| formula | symmetry | system | theory | remark | result |
|---|---|---|---|---|---|
| Co2W3O10(SeO3)2 | C2/c | (010) surface | ML-r2SCAN meta-GGA | - | valence band maximum below the vacuum level 6.77 eV |
| Pnma PdSi(111) on Fm-3m Au(110), fit 2 | - | - | ML-r2SCAN+rVV10 | this method failed a lab check | separation work 2.61 J/m2 |
| amorphous Fe-P-Ni alloy (20 at.% P and 4 at.% Ni, balance Fe) | - | - | ML-r2SCAN meta-GGA | a learned potential made the glass | E_form -0.12 eV atom⁻¹ |
| NaLa(CO₃)₂ | Pmmm | - | ML-r2SCAN+rVV10 | - | formation energy -2.35 eV atom⁻¹ |
| Pt8Si | I4/mmm | - | ML-r2SCAN meta-GGA | - | predicted band gap Eg 0.00 eV |
| Si₂H₈C₄O₅ | P4/nmm | - | ML-r2SCAN+rVV10 | - | electron band mass 1.89 m0 |
| amorphous SiO₂/HfO₂ stack with an oxide layer whose cations are 50% tantalum and 50% thulium | - | - | ML-r2SCAN meta-GGA | a learned potential made the glass; this method failed a lab check; the HfO2 is largely crystalline | ΔVth -0.083 V |
| NaLi₂Mg₁₂As₆P₃ | R3̄m | - | ML-HSE06 hybrid DFT | - | predicted band gap Eg 1.83 eV |
| amorphous Si50Ti50 oxynitride with 14% N | - | - | an ML model of a learned potential | - | mass density ρm 3.16 g cm⁻³ |
| IrGaB (1 1 0) surface | Fdd2 | - | ML-RPBE | - | *CH₃ adsorption energy ΔE from RPBE 0.38 eV |
| a-IGTO (Sn:Ga:In = 43:37:20) | - | - | ML-r2SCAN+rVV10 | a learned potential made the glass | E_form -1.84 eV atom⁻¹ |
| amorphous silicon titanium zirconium tantalum oxide (Si₀.₅₉Ti₀.₂₅Zr₀.₁₂Ta₀.₀₄O₂.₀₂) | - | - | ML-r2SCAN+rVV10 | a learned potential made the glass | E 71 GPa |
| AgFeTeSe | I2₁2₁2₁ | Se vacancy | ML-DD-RSH-CAM | further charges may be stable | acceptor ionization energy (0/-) 1.05 eV |
| Pm3̄n Nb₃Pt(111)/Fm3̄m Li₃Sb(110), coincidence cell 2 | - | - | ML-r2SCAN+rVV10 with HSE06 band edges | this method failed a lab check | electron Schottky barrier 0.48 eV |
| amorphous Ta45P32Ti13N10 oxide | - | - | ML-r2SCAN+rVV10 | a learned potential made the glass | material density 5.13 g cm⁻³ |
| LaMgAg5 | I-4m2 | (110) surface | an ML model of the study of adsorption in HSE06+D4 (starting from r2SCAN's structures) | - | energy of adsorption of hydrogen from D4-corrected HSE06 -0.46 eV |
| Ce₂PtAu | Amm2 | - | ML-r2SCAN meta-GGA | - | ωp 3.36 eV |
| W(110) on VSi2(11−21) (C40 structure) | - | - | ML-r2SCAN+rVV10 | this method failed a lab check | ideal work of separation (W_sep) 4.76 J/m2 |
| Ir(111)/TiS₃ monolayer | - | - | ML-r2SCAN+rVV10 with HSE06 band edges | this method failed a lab check | electron Schottky barrier 0.16 eV |
| Cu18Sc17RhO36 | P-3m1 | - | ML-r2SCAN+U+rVV10 | - | bulk modulus 150 GPa |
| SrZrO3/SrSnO3 on La0.5Y0.5LuO3(001) | - | - | an ML model of a dielectric-dependent hybrid with spin–orbit coupling | this method failed a lab check | conduction-band edge of SrSnO₃ above that of SrZrO₃ -1.99 eV |
| pyrite-type ruthenium ditelluride | - | I replacing Te | ML-HSE06 hybrid DFT | further charges may be stable | transition level ε(+/0) measured from the VBM 0.74 eV |
| a-Mg₂₈Si₁₅.₈O₄₉.₅N₆.₇ | - | - | ML-HSE06 hybrid DFT | a learned potential made the glass | predicted bandgap with tail states 4.30 eV |
| NbC(100)/SnO monolayer | - | - | ML-r2SCAN+rVV10 with HSE06 band edges | this method failed a lab check | electron Schottky barrier 1.34 eV |